Estimated by a model fitted to DFT

- InSb (111)A on CaMg2Sb2 (0001): surrogate r2SCAN+rVV10 work of separation 0.9 J/m2
- R-3c RhF3(01-12) on P-3m1 Cs2PtC2(11-20): surrogate r2SCAN+rVV10 work of separation 1.4 J/m2
- MoP2 (010) on cubic TaN (100): surrogate r2SCAN+rVV10 work of separation 1.9 J/m2
- MgMoO4 (110) on Cu2ZnGeSe4 (101): surrogate r2SCAN+rVV10 work of separation 0.3 J/m2
- Pm-3m LaCd(110) on I4/mcm Ta2B(001): surrogate r2SCAN+rVV10 work of separation 2.7 J/m2
- FeNi3 (110) on Pt2B (0001): surrogate r2SCAN+rVV10 work of separation 3.7 J/m2
- CuInS2 (103) on AgCoO2 (0001): surrogate r2SCAN+rVV10 work of separation 1.6 J/m2
- Be(0001) on CaWO4(112) (scheelite structure): surrogate r2SCAN+rVV10 (remark: this method failed a lab check: a work of adhesion's change between two substrates) work of separation 0.7 J/m2
- Fe (100) on SrNb4O6 (001): surrogate r2SCAN+rVV10 work of separation 2.8 J/m2
- Ta3N5 (011) (pseudobrookite type)–Pd (001) interface: surrogate r2SCAN+rVV10 (remark: this method failed its lab check) work of separation 2.1 J/m2
- P-6m2 MoP(10-10) on Cmcm LaRh(111): surrogate r2SCAN+rVV10 work of separation 2.8 J/m2
- YNbO4 (010) on GeF2 (100): surrogate r2SCAN+rVV10 work of separation 0.7 J/m2
- Pm-3m ScAl3(111) on Pm-3m NiAl(110): surrogate r2SCAN+rVV10 work of separation 2.7 J/m2
- Pt3Ge2 (101) on LuNbO4 (010): surrogate r2SCAN+rVV10 (remark: this method failed a lab check: work of separation) work of separation 0.5 J/m2
- Zr (0001) on Be (0001): surrogate r2SCAN+rVV10 work of separation 3.6 J/m2
- TiSi2 (111) (C49 structure)–Pt3Sn (111) interface: surrogate r2SCAN+rVV10 (remark: this method has passed no lab check, and failed one on pairs that react) work of separation 3 J/m2
- Y2BiO2 (101) on LaCuOS (102): surrogate r2SCAN+rVV10 (remark: this method failed a lab check: work of separation) work of separation 1 J/m2
- NdPt2 (100) on LaMg (110): surrogate r2SCAN+rVV10 work of separation 2.7 J/m2
- KErS2 (0001) on hexagonal ZnS (0001)A: surrogate r2SCAN+rVV10 work of separation 0.4 J/m2
- P-3m1 La2O3(0001) on P3221 SiO2(10-11): surrogate r2SCAN+rVV10 work of separation 2.9 J/m2
- Pnma CaZrO3(010) on I4/mmm K2MgH4(001): surrogate r2SCAN+rVV10 work of separation 1.4 J/m2
- LaZn (100) on MnIr (101): surrogate r2SCAN+rVV10 work of separation 3.1 J/m2
- MoO2 (−101) (tugarinovite type)–Os (0001) interface: surrogate r2SCAN+rVV10 (remark: this method has passed no lab check, and failed one on pairs that react) work of separation 1.6 J/m2
- orthorhombic perovskite BaTiO3 (100) on AlAs (100): surrogate r2SCAN+rVV10 work of separation 1.8 J/m2
- Nb3Si (100) on 4H SiC (11-20): surrogate r2SCAN+rVV10 (remark: this method failed a lab check: work of separation) work of separation 3.3 J/m2
- VRh3 (100) on ZrNi3 (0001): surrogate r2SCAN+rVV10 work of separation 4.7 J/m2
- Nb5B6 (010) on Nb3B2 (110): surrogate r2SCAN+rVV10 work of separation 4.7 J/m2
- Fm-3m PbS(111) on P-3m1 Ge2Sb2Te5(0001): surrogate r2SCAN+rVV10 work of separation 0.3 J/m2
- Pbcn W2C(101) on Fm-3m SrS(100): surrogate r2SCAN+rVV10 (remark: this method failed a lab check: work of separation) work of separation 1.2 J/m2
- Mo2C (010) on Ta5Si3 (110): surrogate r2SCAN+rVV10 work of separation 5.7 J/m2
- Po (100) on CuInSe2 (101): surrogate r2SCAN+rVV10 (remark: this method failed a lab check: work of separation) work of separation 0.5 J/m2
- Ir (111) on MoP (10-11): surrogate r2SCAN+rVV10 work of separation 4.6 J/m2